crystal & space group & case & functional & remark & result \\
\hline
SiNi$_{31}$SnPb$_2$ & Pmm2, #25 & (001) surface & ML-r2SCAN meta-GGA & - & WF 4.24 eV \\
Cr(110) in contact with GaPO$_4$(01$\bar{1}$2) & - & - & ML-r2SCAN+rVV10 with HSE06 band edges & - & Schottky barrier to the conduction band 2.49 eV \\
tetragonal PrOCl(001) grown on cubic YNiSb(110) & - & - & ML-r2SCAN+rVV10 with HSE06 band edges & 4f levels left out & valence-band offset (PrOCl minus YNiSb) -4.42 eV \\
amorphous Sb81Ta16Ti3 oxide & - & - & ML-r2SCAN meta-GGA & a learned potential made the glass & energy of formation -1.95 eV per atom \\
Er3WN3 & P4/nmm & (100) surface & ML-DFT (PBEsol) & - & WF 2.97 eV \\
rhombohedral RbPrSe$_2$(10$\bar{1}$4) grown on tetragonal AlGaAs$_2$(112) [zincblende (110)] & - & - & ML-r2SCAN+rVV10 with HSE06 band edges & 4f levels left out & valence-band offset (RbPrSe$_2$ minus AlGaAs$_2$) -0.66 eV \\
Pnma SrCO3(101) on P4/nmm WO3(001) & - & - & ML-r2SCAN+rVV10 with HSE06 band edges & - & valence-band offset (SrCO$_3$ minus WO$_3$) 0.96 eV \\
Mn$_5$Cu$_2$PdF$_{18}$ & P$\bar{3}$m1, #164 & - & ML-r2SCAN+U & without LO-TO splitting & top zone-centre optical mode 516 cm^-1 \\
Rh$_2$Sn/InP(100) stack & - & - & ML-r2SCAN with HSE06 band edges & this method failed a lab check & Schottky barrier to the conduction band 0.41 eV \\
amorphous Co68Zr32 & - & - & ML-r2SCAN meta-GGA & a learned potential made the glass & formation energy E$_f$ -0.08 eV per atom \\
Li$_4$Ga$_{14}$Si$_3$P$_3$Rh & Aea2, #41 & - & ML-r2SCAN meta-GGA & - & predicted band gap 0.00 eV \\
Al$_{0.375}$In$_{0.625}$As–ZnTe heterointerface grown on InP(001) & - & - & ML-HSE06+SOC & this method failed a lab check & valence-band offset (In$_{0.625}$Al$_{0.375}$As minus ZnTe) -0.26 eV \\
HfCuSn$_{11}$ & C2/m, #12 & - & ML-r2SCAN meta-GGA & - & plasma energy 4.69 eV \\
BaGe$_{0.5}$Sn$_{0.5}$O$_3$–Na$_{0.5}$K$_{0.5}$NbO$_3$ heterointerface grown on SrHfO$_3$(001) & - & - & an ML model of a dielectric-dependent hybrid+SOC & this method failed a lab check & conduction-band offset (K$_{0.5}$Na$_{0.5}$NbO$_3$ minus BaSn$_{0.5}$Ge$_{0.5}$O$_3$) 1.09 eV \\
ZrVO$_4$ & C2, #5 & - & ML-r2SCAN meta-GGA & - & effective hole mass 4.8 m0 \\
ZrNbGa$_2$Pt & Imm2, #44 & - & ML-r2SCAN meta-GGA & - & ΔE$_f$ -0.72 eV per atom \\
Ba$_5$Pd$_4$S & Immm, #71 & - & ML-r2SCAN+rVV10 & - & predicted band gap 0.00 eV \\
MgVTeO$_6$ & P$\bar{3}$1c, #163 & - & ML-r2SCAN meta-GGA & - & effective hole mass 7.7 m0 \\
Ba26Cu6SnTeRh3 & P21 & - & ML-r2SCAN+rVV10 & - & predicted band gap 0.00 eV \\
Li$_2$GeMoN$_4$ & Pmn2$_1$, #31 & - & ML-r2SCAN+rVV10 & - & bulk elastic modulus 111 GPa \\
calcium hydroxychloride & P6$_3$mc, #186 & (10$\bar{1}$0) surface & ML-r2SCAN meta-GGA & - & ionization energy 7.07 eV \\
Ba$_4$Zn$_8$IrPd$_6$ & Cmmm, #65 & - & ML-r2SCAN meta-GGA & - & plasma energy 3.10 eV \\
Al$_2$O$_3$ covered by Co$_3$Mo, with 2 interfacial O atoms per nm² & - & - & ML-r2SCAN meta-GGA & a learned potential made the glass & unrelaxed work of separation 1.95 J/m^2 \\
amorphous Si$_{0.2}$Sb$_{0.14}$Te$_{0.66}$ & - & - & ML-HSE06 hybrid DFT & a learned potential made the glass & predicted energy gap excluding band tails 1.54 eV \\
CaSi(PO4)2 & C2/m & Ca and Si on each other's sites, charge: 0 & ML-r2SCAN meta-GGA & - & energy required to interchange two atoms on nearby lattice sites 5.26 eV \\
EuLa7Sb4O10F16 & P1 & - & ML-HSE06 hybrid DFT & - & predicted band gap 2.39 eV \\
SrMgIr$_4$ & F$\bar{4}$3m, #216 & Sr–Mg antisite pair, charge: 0 & ML-r2SCAN meta-GGA & - & energy required to interchange two atoms on nearby lattice sites 0.16 eV \\
As$_2$TeS$_2$ & Pnn2, #34 & Co replacing Te ($\mathrm{Co_{Te}}$) & ML-r2SCAN with HSE06 band edges & further charges may be stable & E(0/+) - E$_{VBM}$ 0.42 eV \\
Ga$_{0.5625}$In$_{0.4375}$P–GaSb$_{0.875}$P$_{0.125}$ heterointerface grown on InP(001) & - & - & ML-HSE06+SOC & this method failed a lab check & valence-band offset (In$_{0.4375}$Ga$_{0.5625}$P minus GaP$_{0.125}$Sb$_{0.875}$) -0.91 eV \\
BaYCr$_2$O$_8$ & C2, #5 & - & ML-HSE06 hybrid DFT & - & predicted band gap 1.53 eV \\
CsKSnF$_6$ & P312, #149 & - & ML-r2SCAN meta-GGA & - & ε(0) 5.00 \\
Nb$_3$Os/AlGaSb$_2$(110) stack & - & - & ML-r2SCAN meta-GGA & - & γ$_{int}$ 0.79 J/m^2 \\